Surrogate-model predictions

bixbyite Y2O3, Ag in place of one Y atom next to Mg on the Y site; surrogate HSE06 (remark: shallow levels aren't counted); ε(-1/-2) measured down from the conduction band edge 3.86 eV
wurtzite BeO, O vacancy beside substitutional N on the O sublattice; surrogate HSE06 (remark: shallow levels aren't counted); CBM-referenced depth of ε(0/-1) 4.73 eV
monoclinic HfO2, complex of an oxygen vacancy and an extra, interstitial beryllium atom; surrogate HSE06 (remark: shallow levels aren't counted); charge transition level (+2/0) below the conduction band minimum 1.21 eV
w-AlN, nearest-neighbour configuration of Be at an interstitial site and the Ge_Al substitutional defect; ML-predicted HSE06 (remark: shallow levels aren't counted); +1/-1 thermodynamic level below the CBM 1 eV
silicon, complex of a Pt_Si substitution and a Co interstitial; ML-predicted HSE06 (remark: shallow levels aren't counted); ε(+1/0) measured down from the conduction band edge 0.66 eV
wurtzite GaN, Be_Ga-Y_Ga complex; estimated HSE06 (remark: shallow levels aren't counted); 0/-1 transition level relative to the CBM (downward) 2.63 eV
alpha-Al2O3, 1NN complex of substitutional Mn on the Al site with substitutional Li on the Al site; ML-estimated HSE06 (remark: shallow levels aren't counted); charge transition level (+1/0) below the conduction band minimum 7.16 eV
2H-WSe2 (P63/mmc), K_i defect as a nearest neighbour of Cu substituting for W; estimated HSE06 (remark: shallow levels aren't counted); 0/-1 level below the conduction band minimum 0.96 eV
3C-SiC, substitutional Zr on the C site as a nearest neighbour of one P atom in place of a host C atom; surrogate HSE06 (remark: shallow levels aren't counted); depth of the +3/+2 level below the CBM 1.78 eV
cubic Sc2O3 (Ia-3), nearest-neighbour configuration of one K atom in an interstitial position and the O monovacancy; ML-predicted HSE06 (remark: shallow levels aren't counted); depth of the +2/+1 level below the CBM 2.14 eV
zinc-blende InP (F-43m), Ga on In's site next to interstitial Mn; ML-predicted HSE06 (remark: shallow levels aren't counted); transition level below conduction band (+2/+1) 0.85 eV
quartz-type GeO2, Sn on the Ge sublattice as a nearest neighbour of P substituting for Ge; ML-HSE06 (remark: shallow levels aren't counted); +1/-1 level below the conduction band minimum 0.61 eV
InGaZnO4 (P2/m), Re substituting for Ga paired with a V_O vacancy, an ordered alloy; ML-predicted HSE06 (remark: shallow levels aren't counted); transition level below conduction band (+5/+4) 1.68 eV